None of the values below was calculated or measured; each is a machine-learned estimate of what the named method would yield. Some random noise has been added.

Estimated r2SCAN+rVV10 work of separation for rhombohedral trifluoride-structured AlF₃(011̄2) covered first with S at an areal density of 4.2 nm^-2 and then with Al(111) (remark: this method failed a lab check: a work of adhesion's change between two substrates): 0.4 J m-2.
The estimated hybrid DFT (HSE06) number for the E_b (neutral pair from neutral constituents, positive if bound) of a Hf_Si-In_Si pair in Si is 1.2 eV.
Density functional theory with estimated DFT (r2SCAN) puts the relaxed separation energy per unit area for Mg(0001) on B-ended aluminium diboride-structured MgB₂(0001) with Ti impurities at 1.1e15 cm⁻² trapped beneath the film (remark: not checked against measurements) at 2.52 J m-2.
The estimated DFT (r2SCAN) value of the segregation energy (best interface site versus semiconductor bulk, negative values favour pile-up) for a substitutional As atom at the junction of TiSi₂ and Ge(100) (remark: an idealized interface) is about -1.55 eV.
The estimated DFT (r2SCAN) data give the work of separation (relaxed separated slabs minus the joined interface, per unit area, with the impurity on its preferred side) for a layer of Ir(111) on a substrate of HfO₂(110) (polar orthorhombic hafnia type) with 1.2e15 Cl atoms per square centimetre sandwiched between them (remark: not checked against measurements) as 0.80 J m-2.
Property: complex binding energy for neutral pair from neutral constituents (energy cost of separating the pair); system: a Hf–Co defect pair (Hf_{Si}–Co_{Si}) in Si; estimated hybrid DFT (HSE06) value: 1.49 eV.
The estimated hybrid DFT (HSE06) value of the binding energy (positive if they attract) (between neutral defects) for Al_Ge–Coᵢ in Ge is 1.2 eV.
[estimated hybrid DFT (HSE06)] The binding energy (positive if they attract) (between neutral defects) for vanadium replacing Si adjacent to Se replacing Si in zinc blende SiGe (F-43m, No. 216, ordered alloy phase) is about 1.1 eV.
The estimated DFT (r2SCAN) prediction for the segregation energy (dopant energy at the best interface site minus that inside the semiconductor) of an interstitial Pd atom at the interface of Ni₂Si on Ge(110) (remark: an idealized interface) is -2.0 eV.
What does estimated hybrid DFT (HSE06) give for the interstitial trapping energy of Cr at an interstitial site attached to the dopant-decorated vacancy MgV in α-germanium (remark: all defects neutral)? about 2.39 eV.
